{"compound": "In(101) in contact with orthorhombic perovskite-structured LaScO3(001)", "method": "ML-r2SCAN+rVV10", "remark": "this method failed a lab check", "work of separation [J/m²]": 0.75}
{"compound": "Nb(110) on Li2O(110) (antifluorite structure)", "method": "ML-r2SCAN+rVV10", "remark": "this method failed a lab check", "work of separation [J/m²]": 1.56}
{"compound": "Ag(111) in contact with zircon-structured YPO4(100)", "method": "ML-r2SCAN+rVV10", "remark": "this method failed a lab check", "work of separation [J/m²]": 0.62}
{"compound": "Ce(111) on WB(112) (α-MoB structure)", "method": "ML-r2SCAN+rVV10", "remark": "this method failed a lab check", "work of separation [J/m²]": 3.55}
{"compound": "Ag(001) in contact with delafossite-structured CuAlO2(01−12)", "method": "ML-r2SCAN+rVV10", "remark": "this method failed a lab check", "work of separation [J/m²]": 0.91}
{"compound": "Ir(111) on Li3PO4(010) (lithiophosphate structure)", "method": "ML-r2SCAN+rVV10", "remark": "this method failed a lab check", "work of separation [J/m²]": 0.73}
{"compound": "Nb(110) in contact with wolframite-structured ZnWO4(010)", "method": "ML-r2SCAN+rVV10", "remark": "this method failed a lab check", "work of separation [J/m²]": 2.06}
{"compound": "Ag(001) in contact with rock salt-structured VC(110)", "method": "ML-r2SCAN+rVV10", "remark": "this method failed a lab check", "work of separation [J/m²]": 2.39}
{"compound": "Fe(110) in contact with olivine-structured BeAl2O4(100)", "method": "ML-r2SCAN+rVV10", "remark": "this method failed a lab check", "work of separation [J/m²]": 1.96}
{"compound": "Co(0001) in contact with N-terminated ε-Fe2N-structured Ta2N(11−21)", "method": "ML-r2SCAN+rVV10", "remark": "this method failed a lab check", "work of separation [J/m²]": 3.01}
{"compound": "Ir(001) on TaC(001) (rock salt structure)", "method": "ML-r2SCAN+rVV10", "remark": "this method failed a lab check", "work of separation [J/m²]": 4.20}
{"compound": "Na(110) in contact with scheelite-structured BaWO4(001)", "method": "ML-r2SCAN+rVV10", "remark": "this method failed a lab check", "work of separation [J/m²]": 0.39}